Estimated by a model fitted to DFT

Within surrogate HSE06, one F atom in place of a host O atom directly beside Ca at a site normally held by Hf in polar orthorhombic HfO2 is found to have a binding energy (positive if they attract) (Ca_Hf(-2) + F_O(-1) → Ca_Hf–F_O(-3)) of 0.32 eV.